HfSb3Pd2F24 (P-1), (001) surface by ML-r²SCAN+rVV10 -> specific surface energy 0.19 J/m²
(111) WPt3Nb surface (P2/m) by ML-r²SCAN+rVV10 -> specific surface energy 2.67 J/m²
(310) Ir2NiO6 surface (P42/mnm) by ML-r2SCAN -> specific surface energy 1.80 J/m²
(001) FeTi2B2 surface (Cmmm) by ML-r2SCAN -> specific surface energy 3.24 J/m²
(110) FeGe4Ga5 surface (P4/mmm) by ML-r2SCAN -> specific surface energy 0.58 J/m²
Mg8Al9GaCu3Si3 (R-3m), (0001) surface by ML-r2SCAN -> specific surface energy 0.81 J/m²
(0001) SrLi4As2 surface (R-3m) by ML-r²SCAN+rVV10 -> specific surface energy 0.54 J/m²
(100) Zn4Co2Lu surface (I4/mmm) by ML-r2SCAN -> specific surface energy 1.60 J/m²
(0001) W4LuC5 surface (P63/mmc) by ML-r2SCAN -> specific surface energy 3.29 J/m²
(100) BaSrBNbO6 surface (F-43m) by ML-r2SCAN -> specific surface energy 0.99 J/m²
Fe6ZnGe (P-6m2), (21-31) surface by ML-r2SCAN -> specific surface energy 1.90 J/m²
(110) Zn7Ag3 surface (Im-3m) by ML-r2SCAN -> specific surface energy 0.87 J/m²
(010) WRu3Al2MnTa surface (Pmm2) by ML-r2SCAN -> specific surface energy 2.74 J/m²
(101) GaZn15Mg4RbSi surface (Pmn21) by ML-r2SCAN -> specific surface energy 0.71 J/m²
Ag4ZnF6 (P4/mnc), (100) surface by ML-r2SCAN -> specific surface energy 0.48 J/m²
Sr2Pr3Nb3O14 (C2), (001) surface by ML-r2SCAN -> specific surface energy 1.05 J/m²